# Values estimated by a neural network for materials that may not exist (not simulated directly)

- AgInSiS4 (I-4), tin on the indium site: ML-HSE06 hybrid DFT (remark: further charges may be stable) transition level ε(0/−) measured from the VBM 2.04 eV
- CaGeP2 (I-42d), vacant phosphorus site: ML-r2SCAN with HSE06 band edges (remark: further charges may be stable) transition level ε(+/0) measured from the VBM 0.63 eV
- Si27.7Al13.7O24N34.6 glass: ML-r2SCAN+rVV10 (remark: a learned potential made the glass) energy of formation from the elements -1.86 eV per atom
- MnBr2 (2L): ML-r2SCAN+rVV10 (remark: this method failed a lab check) interlayer separation energy 0.195 J/m²
- yttrium indium aluminum oxide (YInAl2O6) (P-1): ML-r2SCAN meta-GGA hole mass 3.9 m_0
- VRh3(100) [Pm-3m] on an aluminum nitride (0001)A [P63mc] substrate, fit 2: ML-r2SCAN+rVV10 with HSE06 band edges (remark: this method failed a lab check) n-SBH 3.07 eV
- ML bismuth telluride/vanadium disulfide: ML-r2SCAN+rVV10 unrelaxed work of adhesion 0.29 J/m²
- Cr(110) on PtCoO2(11−20) (delafossite structure): ML-r2SCAN+rVV10 (remark: this method failed a lab check) work of separation (WoS) 3.82 J/m²
- bcc Sb, dilute Pt impurity: ML-r2SCAN meta-GGA solution energy referenced to the solute's elemental chemical potential -0.56 eV
- intermetallic Al5Mn4Fe (P4/mmm): ML-r2SCAN meta-GGA estimated band gap Eg 0.00 eV
- lithium calcium plutonium fluoride (Li2CaPuF8) (I-4): ML-HSE06 hybrid DFT estimated band gap Eg 4.02 eV
- Ti2VTl2 (P-42m): ML-r2SCAN meta-GGA estimated band gap Eg 0.00 eV
- Nb3CuGeP2O14 (Cc): ML-r2SCAN meta-GGA electron effective mass m* 4.9 m_0
- K2CrCl5·H2O (Pnma): ML-r2SCAN+U estimated band gap Eg 3.08 eV
- tantalum monoboride on an aluminum antimonide (001) substrate: ML-r2SCAN meta-GGA interfacial energy per unit area (γ_int) 1.96 J/m²
- Si4Co8Al3P (P-1): ML-r2SCAN meta-GGA estimated band gap Eg 0.00 eV